A fitted model's guesses (not simulated directly)

ML-r²SCAN and r²SCAN+rVV10 gives rhombohedral NaZrAgBr6 (sodium zirconium silver bromide) (R-3, No. 148) an electronic permittivity of 4.08.

ML-r²SCAN+U and HSE06 gives monoclinic CuAuF5 (copper gold fluoride) (C2/c, No. 15) an electronic permittivity of 2.70.

ML-hybrid DFT (HSE06) gives monoclinic K3YbNb2O8 (potassium ytterbium niobium oxide) (Cm, No. 8) an electronic permittivity of 3.07.

ML-hybrid DFT (HSE06) gives trigonal WO3N2H4 (P3221, No. 154) an electronic permittivity of 3.34.

ML-DFT (r2SCAN) gives tetragonal HgIn2SnP4 (mercury indium tin phosphide) (I-42m, No. 121) an electronic permittivity of 12.0.

ML-DFT (r2SCAN) gives tetragonal Ca2ScW2O8(AsO4) (I41/a, No. 88) an electronic permittivity of 3.83.

ML-PBEsol+U predicts that triclinic CuCeO3 (copper cerium oxide) (P-1, No. 2) has an electronic permittivity of 7.62.

ML-hybrid DFT (HSE06) predicts that FeP2 (Pnnm) has an electronic permittivity of 15.0.

ML-hybrid DFT (HSE06) gives orthorhombic Pb2WO6 (lead tungsten oxide) (Cmmm, No. 65) an electronic permittivity of 5.67.

ML-DFT (r2SCAN) predicts that monoclinic Mg3(TeO3)2Br2 (C2/c, No. 15) has an electronic permittivity by r2SCAN of 3.40.

ML-hybrid DFT (HSE06) gives orthorhombic K4TiCrTe2O12 (P21212, No. 18) an electronic permittivity of 3.51.

ML-hybrid DFT (HSE06) predicts that triclinic Ca2Hf5O12 (calcium hafnium oxide) (P-1, No. 2) has an electronic permittivity of 3.82.

ML-DFT (r2SCAN) gives monoclinic PbMo2O8 (lead molybdenum oxide) (C2/m, No. 12) an electronic permittivity of 4.39.

ML-hybrid DFT (HSE06) gives tetragonal Be2ZnSnS4 (beryllium zinc tin sulfide) (I-42m, No. 121) an electronic permittivity of 6.81.

ML-r²SCAN+U and HSE06 gives rhombohedral Mn2FeCr3O8 (manganese iron chromium oxide) (R-3m, No. 166) an electronic permittivity of 4.61.

ML-hybrid DFT (HSE06) gives tetragonal NaLiGa2Te4 (sodium lithium gallium telluride) (I-42d, No. 122) an electronic permittivity of 6.28.